The following values are all machine-learning estimates of the named functional's results, rather than calculations or measurements. Some random noise has been added.

In the ML-HSE06 description of Mg substituting for Si in the first coordination shell of substitutional Nb on the Ge site in SiGe (F-43m), the neutral-state binding energy is 2.1 eV.
When the complex formed when the Cu interstitial joins a vacancy with two Se on neighbouring lattice sites in Ge (Fd-3m) (remark: all defects neutral) is treated with ML-HSE06, the interstitial-to-cluster binding energy is 2.67 eV.
In this work, the neutral-state binding energy for the nearest-neighbour configuration of a substitutional Cu atom and the Ni_i defect in Ge at the ML-HSE06 level is 1.4 eV.
Using ML-HSE06, we find that the interstitial trapping energy for the complex formed when a single Au interstitial joins a complex of one vacancy and three Ga on adjoining lattice sites in Si (Fd-3m) (remark: all defects neutral) is about 4.1 eV.
Based on ML-HSE06, the binding energy (separated minus paired, all defects neutral) for Cu occupying one Si site and the Y_Si substitutional defect in adjacent positions in the silicon lattice is estimated at about 2.0 eV.
If ML-HSE06 is used for germanium containing one Hf atom in an interstitial position attached to a single Be2V defect, the resulting attachment energy (one extra neutral interstitial joining a neutral cluster, positive if bound) is 3.0 eV.
Note that the ML-HSE06 total binding energy (energy released on assembling the neutral cluster from isolated neutral defects) for the vacancy-dopant cluster S2NV in germanium is 6.1 eV.
The pair binding energy (neutral charge states, negative if unbound) that ML-HSE06 assigns to a complex of Li on the Ge sublattice and an extra O atom between lattice sites at nearest-neighbour separation in SiGe is about 2.3 eV.
Here the binding energy (drop in energy from two distant neutral defects to one neutral pair) for SiGe, ordered as zinc blende (the real alloy is random) with the Zn_Si substitutional defect sitting right next to interstitial Pt is given by ML-HSE06 as about 1.88 eV.
Turning to the vacancy-dopant cluster C2SeV in Ge (Fd-3m), the ML-HSE06 full dissociation energy (cost of separating the cluster into a vacancy and individual dopants, all neutral) amounts to 2.6 eV.
The ML-HSE06 neutral complex binding energy for Be on the Si sublattice in the first coordination shell of substitutional Sn on the Si site in SiGe (F-43m) is 0.45 eV.
In ML-HSE06, the attachment energy (one extra neutral interstitial joining a neutral cluster, positive if bound) associated with the complex formed when W at an interstitial site joins a monovacancy with two P substituted in its first shell in germanium is about 3.7 eV.
When an interstitial Ru atom attached to a monovacancy with two P substituted in its first shell in Ge (Fd-3m) is treated with ML-HSE06, the capture energy (drop in energy on adding one neutral interstitial to the neutral cluster) is 3.80 eV.
Applied to an interstitial Fe atom immediately neighbouring a substitutional Mg atom in Ge (Fd-3m) (remark: all defects neutral), ML-HSE06 gives the defect-pair binding energy as 1.46 eV.
For the Co_i defect and La occupying one Si site in adjacent positions in the SiGe (F-43m) lattice (remark: all defects neutral), the pairwise binding energy expected from ML-HSE06 is 1.91 eV.
